Ag2InAlSeTe3 [P1] by ML-r2SCAN → maximum squared thickness-shear coupling factor 1 %